ML-HSE06+SOC predicts that Si0.96875Ge0.03125/Si0.21875Ge0.6875Sn0.09375 on Si0.75Ge0.25(110) (remark: this method failed a lab check) has a valence band offset ΔEv (positive if lower in the second layer) of -0.93 eV. ML-HSE06+SOC gives the junction between Si0.125Ge0.84375Sn0.03125 and Sn1−xGex (x = 0.5625), pseudomorphic on Si0.875Sn0.125(001) (remark: this method failed a lab check) a valence band offset ΔEv (positive if lower in the second layer) of -0.34 eV. ML-HSE06+SOC gives In0.5625Ga0.4375P/InAs0.625P0.375 on In0.6875Al0.3125P(001) (remark: this method failed a lab check) a valence band offset ΔEv (positive if lower in the second layer) of -0.47 eV. ML-HSE06+SOC gives the junction between MgS0.4375Se0.4375Te0.125 and In0.375Al0.4375Ga0.1875As, pseudomorphic on GaAs(001) (remark: this method failed a lab check) a valence band offset ΔEv (positive if lower in the second layer) of -1.30 eV. ML-HSE06+SOC predicts that the junction between Si1−xGex (x = 0.90625) and HgxMg1−xS (x = 0.25), pseudomorphic on Ge(110) (remark: this method failed a lab check) has a valence band offset ΔEv (positive if lower in the second layer) of 2.28 eV. ML-HSE06+SOC gives the junction between Ge and Si0.78125Ge0.15625Sn0.0625, pseudomorphic on Si0.5Ge0.5(001) (remark: this method failed a lab check) a valence band offset ΔEv (positive if lower in the second layer) of 0.63 eV. ML-HSE06+SOC gives the junction between GaAs1−xPx (x = 0.6875) and InxGa1−xP (x = 0.4375), pseudomorphic on In0.125Ga0.875As(001) (remark: this method failed a lab check) a valence band offset ΔEv (positive if lower in the second layer) of 0.28 eV. ML-HSE06+SOC predicts that the junction between ZnSe and ZnS1−xSex (x = 0.8125), pseudomorphic on Si0.25Ge0.75(001) (remark: this method failed a lab check) has a valence band offset ΔEv (positive if lower in the second layer) of 0.06 eV. ML-HSE06+SOC gives the junction between InxAl1−xP (x = 0.75) and AlxGa1−xAs (x = 0.8125), pseudomorphic on GaAs(110) (remark: this method failed a lab check) a valence band offset ΔEv (positive if lower in the second layer) of -0.03 eV. ML-HSE06+SOC predicts that GaAs0.75P0.25/AlAs on Si0.75Ge0.25(110) (remark: this method failed a lab check) has a valence band offset ΔEv (positive if lower in the second layer) of 0.45 eV. ML-HSE06+SOC gives In0.1875Al0.125Ga0.6875As0.875P0.125/GaAs on In0.375Ga0.625As(001) (remark: this method failed a lab check) a valence band offset ΔEv (positive if lower in the second layer) of -0.15 eV. ML-HSE06+SOC predicts that the junction between GaAs1−xSbx (x = 0.625) and AlAs1−xPx (x = 0.125), pseudomorphic on GaAs(001) (remark: this method failed a lab check) has a valence band offset ΔEv (positive if lower in the second layer) of 1.46 eV. ML-HSE06+SOC predicts that In0.5625Ga0.4375As0.875P0.125/In0.3125Al0.6875As on AlP0.6875Sb0.3125(001) (remark: this method failed a lab check) has a valence band offset ΔEv (positive if lower in the second layer) of 0.36 eV. ML-HSE06+SOC predicts that Al0.1875Ga0.8125As0.75Sb0.25/Al0.125Ga0.875As0.8125Sb0.1875 on GaAs(001) (remark: this method failed a lab check) has a valence band offset ΔEv (positive if lower in the second layer) of 0.06 eV. ML-HSE06+SOC gives the junction between InAs1−xSbx (x = 0.0625) and In0.875Ga0.125As0.6875Sb0.3125, pseudomorphic on GaSb(110) (remark: this method failed a lab check) a valence band offset ΔEv (positive if lower in the second layer) of -0.25 eV. ML-HSE06+SOC predicts that In0.1875Al0.8125As/In0.8125Ga0.1875As0.5P0.5 on GaP0.375Sb0.625(001) (remark: this method failed a lab check) has a valence band offset ΔEv (positive if lower in the second layer) of -0.18 eV.